Approximate values: calculated results with some random noise added.

For a defect pair of antisite Si on the C sublattice and antisite Si on the C sublattice in 4H-SiC, approximate HSE06 hybrid DFT gives the E_b (positive = bound) for Si_{C}× + Si_{C}• → (Si_{C}-Si_{C})• as about 1.0 eV.
Estimated dopant energy on the Ge lattice site in the second Ge atomic layer from the interface, relative to the primary interface site for Be incorporated on Ge or Si sites at the boundary between the Ge layer and the underlying Si(111) (1.95×10¹⁴ cm⁻²) (approximate HSE06 hybrid DFT): -0.04 eV.
This section concerns carbon occupying the silicon site at the interface of GaP grown on (001)-oriented silicon (1.69×10¹⁴ cm⁻²), whose shift in band alignment of GaP with respect to silicon in approximate r2SCAN meta-GGA is about 0.04 eV.
For the E_b (positive = bound) for neutral pair from neutral constituents of a defect pair of O-site N and Sc-site Si in bixbyite Sc₂O₃, approximate HSE06 hybrid DFT yields 3.6 eV.
Approximate dielectric-dependent hybrid + SOC | La0.5Y0.5Al0.5Sc0.5O3/Ba0.5Ca0.5Sn0.25Ge0.75O3 on La0.5Y0.5Al0.5Sc0.5O3(001) (remark: this method failed a lab check: barrier for electrons) | E_c(second layer) - E_c(first layer) | about -3.96 eV
System: migration of the N_{O}–V_{O} pair in β-Ga₂O₃ (No. 12, -1 charge state); functional: approximate r2SCAN meta-GGA; migration energy barrier along the [0 1 0] direction: 4.15 eV.
Entry for Cd0.5625Mg0.4375S0.875Te0.125/CdS on CdS(001): approximate HSE06 + SOC E_c(second layer) - E_c(first layer) = -0.2 eV.
Going by approximate HSE06 hybrid DFT, the charge-state transition level (0/−2) under the CBM for a defect pair of Al-site Zr and interstitial N in w-AlN should be about 1.28 eV.
The approximate r2SCAN+rVV10 with HSE06 band edges number for the barrier height Φ_Bn of P63/mmc Cd(0001) on P-1 CaGe2O5(10-1) (remark: this method failed a lab check: a barrier's change between two metals on one substrate) is about 2.47 eV.
This section concerns B for Ge in the film (site 5, with 5 Ti and 3 Ge as neighbours) at a contact of amorphous Ti0.50Ge0.50 on Ge, sample 3, whose energy of segregation from the bulk in approximate r2SCAN (VASP, unrelaxed, k points: 4) is about -0.24 eV.
If you need the barrier height Φ_Bn for the Ta/GaSb(001) interface (remark: this method failed a lab check: a barrier's change between two contacts on one III–V crystal; this method failed a lab check: a barrier's change between two nitrides or other such compounds on Si or Ge), approximate r2SCAN with HSE06 band edges gives 0.18 eV.
Approximate HSE06 hybrid DFT predicts the E_b (positive = bound) for V_{O}′′ + V_{O}× → (V_{O}-V_{O})′′ for an oxygen divacancy in wurtzite BeO to be about 1.05 eV.
When Mg on Al's site next to a vacancy of O in α-Al2O3 (R-3c) is treated with approximate HSE06 hybrid DFT, the E_b (positive = bound) for neutral pair from neutral constituents is about 4.01 eV.
According to approximate r2SCAN+rVV10, the W_sep for tetragonal InGaAs₂(100) [zincblende (110)] on cubic Th₃P₄(110) equals about 1.4 J/m^2.
With exchange and correlation described by approximate r2SCAN+rVV10 with HSE06 band edges, the E_v(film) - E_v(substrate) for F-43m BN(110) on Fm-3m PbSe(110) is about -2.69 eV.
What does approximate HSE06 hybrid DFT give for the E_seg (from bulk Si) of Mg in place of Ge or Si at the interface of Si0.75Ge0.25 on Si(001) (1.69×10¹⁴ per cm²) (remark: the alloy is an ordered stand-in)? -0.39 eV.
Density functional theory with approximate r2SCAN+rVV10 with HSE06 band edges puts the E_c(top layer) - E_c(bottom layer) for the LaOCl/WSSe vdW heterojunction at 1.1 eV.
